These calculated values have been blurred a little, so none is exact.

Method: approximate r²SCAN; property: migration barrier (along [0 1 0]); structure: diffusion of zirconium-site strontium via zirconium vacancies in monoclinic zirconium oxide (net charge -6) (remark: The guest and the vacancy have formal charges of one sign, so they may repel, and be kept together only by the definition); value: 2.96 eV.
We consider Ca migration by the interstitial mechanism in SiC (P63mc, 4H, charge +2), for which the approximate r²SCAN migration barrier (within the (0 0 1) plane) is 2.87 eV.
The migration barrier (within the (0 0 1) plane) that approximate HSE06 assigns to hafnium hopping between interstitial positions in hexagonal boron nitride (doubly positive, unpaired electrons: 2) is about 0.96 eV.
For a system consisting of lithium hopping between interstitial positions in θ-aluminium oxide (singly positive), the approximate r²SCAN migration barrier (along [0 1 0]) is about 0.04 eV.
The approximate HSE06 data give the migration barrier (in all three dimensions) for platinum hopping between interstitial positions in zinc-blende indium(III) phosphide (singly positive, unpaired electrons: 1) as about 0.5 eV.
If approximate r²SCAN is used for diffusion of titanium-site gallium via titanium vacancies in hcp titanium, the resulting migration barrier (within the (0 0 1) plane) is about 0.69 eV.
